ML estimates for possibly hypothetical materials (not first-principles results).

ML-r2SCAN, quasi-harmonic to first order predicts that Sc2BeWO7 (P1) has a direction-averaged linear expansion coefficient α$_{L}$(300 K) computed with the r2SCAN functional of 5.8 ×10⁻⁶ K⁻¹.

ML-r2SCAN, quasi-harmonic to first order gives Cu2BeGeSe4 (I-4) a direction-averaged linear expansion coefficient α$_{L}$(300 K) computed with the r2SCAN functional of 10.0 ×10⁻⁶ K⁻¹.

ML-r2SCAN, quasi-harmonic to first order gives Mg4GeN4 (P-1) a direction-averaged linear expansion coefficient α$_{L}$(300 K) computed with the r2SCAN functional of 7.7 ×10⁻⁶ K⁻¹.

ML-r2SCAN, quasi-harmonic to first order gives CsSc3MoO (Pnma) a direction-averaged linear expansion coefficient α$_{L}$(300 K) computed with the r2SCAN functional of 15.1 ×10⁻⁶ K⁻¹.

ML-r2SCAN+rVV10 predicts that Ca$_{5}$GeP$_{2}$ (P2$_{1}$2$_{1}$2$_{1}$) has an α$_{V}$/3 at 300 K of 13.8 ×10⁻⁶ K⁻¹.

ML-r2SCAN, quasi-harmonic to first order predicts that Ni5Co2 (R-3m) has a direction-averaged linear expansion coefficient α$_{L}$(300 K) computed with the r2SCAN functional of 10.8 ×10⁻⁶ K⁻¹.

ML-r2SCAN predicts that Sn8SN6O (R3m) has an α$_{V}$/3 at 300 K of 6.9 ×10⁻⁶ K⁻¹.

ML-r2SCAN predicts that Au$_{2}$CSe (Pc) has an α$_{V}$/3 at 300 K of 9.6 ×10⁻⁶ K⁻¹.